Surrogate-model predictions

{"formula": "GaAs", "sg": "F-43m", "case": "O hopping via vacancies, zinc-blende, on As's site, paired with a vacancy of As, charge 0", "xc": "ML-estimated r2SCAN", "migration enthalpy [eV]": 2.55}
{"formula": "hafnon, HfSiO4", "case": "substitutional Y on the Hf site and a single I atom replacing O on neighbouring sites", "xc": "ML-predicted HSE06", "remark": "shallow levels aren't counted", "transition level below conduction band (+1/0) [eV]": 6.16}
{"formula": "ZrSiO4", "sg": "I41/amd", "case": "Li_Si-Mg_Si pair", "xc": "surrogate HSE06", "binding energy in the neutral charge state [eV]": 1.77}
{"formula": "HfZrO4", "sg": "Pc", "case": "N-on-O substitution next to substitutional P on the Hf site, an ordered alloy", "xc": "surrogate HSE06", "binding energy (Fermi level at mid-gap) [eV]": 1.03}
{"formula": "InP", "sg": "F-43m", "case": "vacancy-mediated sodium diffusion, zinc-blende, on In's site, paired with a vacancy of In, charge -5", "xc": "ML-HSE06", "activation energy for migration [eV]": 1.74}
{"formula": "wurtzite ZnO", "case": "Ag on Zn's site next to a vacancy of O", "xc": "estimated HSE06", "neutral-state association energy [eV]": 1.59}
{"formula": "cuprite Cu2O", "case": "nearest-neighbour configuration of the P_O substitutional defect and C at a site normally held by Cu", "xc": "ML-estimated HSE06", "remark": "shallow levels aren't counted", "energy of the +2/+1 transition above the valence band top [eV]": 0.07}
{"formula": "3C-SiC", "sg": "F-43m", "case": "nearest-neighbor pair of interstitial fluorine and arsenic on the silicon site", "xc": "estimated HSE06", "neutral binding energy [eV]": 2.7}
{"formula": "zinc-blende ZnSe", "case": "one C atom in place of a host Zn atom in the first coordination shell of the Fe-on-Zn substitution", "xc": "ML-predicted HSE06", "binding energy with the Fermi level at the conduction band's bottom [eV]": 0.33}
{"formula": "w-AlN", "case": "Sr on the Al sublattice with a vacancy on the Al sublattice as its nearest neighbour", "xc": "ML-predicted HSE06", "binding energy (positive if they attract) (Sr_Al(+1) + v_Al(+1) → Sr_Al–v_Al(+2)) [eV]": 2.24}
{"formula": "alpha-Al2O3", "case": "nearest-neighbor pair of an extra, interstitial copper atom and indium replacing an aluminum atom", "xc": "ML-predicted HSE06", "neutral complex dissociation energy [eV]": 1.08}
{"formula": "zinc-blende GaP", "sg": "F-43m", "case": "Sc on Ga's site next to Te on P's site", "xc": "surrogate HSE06", "charge-conserving binding energy for Sc_Ga(0) + Te_P(+1) → Sc_Ga–Te_P(+1) [eV]": 0.07}